Calculated results with some random noise added

polar orthorhombic HfO2 [Pca21], Sc on Hf's site next to Si on Hf's site by approximate HSE06 => thermodynamic 0/-1 level above the valence band 1.07 eV